Machine-learning estimates, not calculations

{"formula": "Co(0001)/Sn-terminated 211 MAX-type Zr2SnC(0001)", "xc": "ML-estimated r2SCAN+rVV10", "remark": "this method has passed no lab check, and failed one on pairs that react", "reversible work per unit area to separate the interface into two free surfaces [J m⁻²]": 3.31}
{"formula": "trigonal V6C5(0001) on a tetragonal CdZnTe2(100) [zincblende (110)] substrate", "xc": "ML-estimated r2SCAN+rVV10", "remark": "this method failed a lab check: work of separation", "work per unit area to separate the interface into two free surfaces [J m⁻²]": 1.42}
{"formula": "β-W(111) on an orthorhombic Sr2PdO3(001) substrate", "xc": "ML-estimated r2SCAN+rVV10", "remark": "this method failed a lab check: work of separation", "work per unit area to separate the interface into two free surfaces [J m⁻²]": 2.31}
{"formula": "Pm-3m TiRu(100) on I-4 Zr3Te(100)", "xc": "ML-estimated r2SCAN+rVV10", "work per unit area to separate the interface into two free surfaces [J m⁻²]": 4.04}